tetragonal Co₂Ge₂Th [I4/mmm, No. 139] was studied in ML-r2SCAN, where its optical dielectric constant (real part, 633 nm) equals 6.
orthorhombic MgSr₂Zn₃ [Fmmm, No. 69] was studied in ML-r2SCAN, where its optical dielectric constant (real part, 633 nm) equals -12.
Within ML-r2SCAN, rhombohedral C₂₈CuTi₃₂ [R32, No. 155] is found to have an optical dielectric constant (real part, 633 nm) of 8.
Within ML-r²SCAN+rVV10, orthorhombic LuTe₃Y₄ [Cmmm, No. 65] is found to have an optical dielectric constant (real part, 633 nm) of -2.
orthorhombic AlGeIrSbSr [Imm2, No. 44] was studied in ML-r2SCAN, where its optical dielectric constant (real part, 633 nm) equals -1.
Within ML-r2SCAN, Zr10Nb6Ga15Pd3 [P4/mmm] is found to have an optical dielectric constant (real part, 633 nm) of 2.
orthorhombic AlMg₃Rh₄ [Pmma, No. 51] was studied in ML-r2SCAN, where its optical dielectric constant (real part, 633 nm) equals -4.
Within ML-r2SCAN, orthorhombic Cu₄HfScSi₂ [Amm2, No. 38] is found to have an optical dielectric constant (real part, 633 nm) of 6.
Within ML-r2SCAN, orthorhombic Cu₃Ti₁₃ [Amm2, No. 38] is found to have an optical dielectric constant (real part, 633 nm) of -3.
ZnBiSi [R3m] was studied in ML-r²SCAN+rVV10, where its optical dielectric constant (real part, 633 nm) equals 5.
Within ML-r2SCAN, TaCr3 [Pm-3m] is found to have an optical dielectric constant (real part, 633 nm) of 21.
Tb2Te5 [Cmcm] was studied in ML-r²SCAN+rVV10, where its optical dielectric constant (real part, 633 nm) equals 0.